Machine-learning estimates, not calculations

According to ML-r2SCAN+rVV10, Pnma IrSi(101) on P6/mmm YSi2(10-11) has a work of separation of 2.55 J/m². According to ML-r2SCAN+rVV10, P63/mmc Al5C3N(0001) on R3m GeTe(11-20) has a work of separation of 0.5 J/m².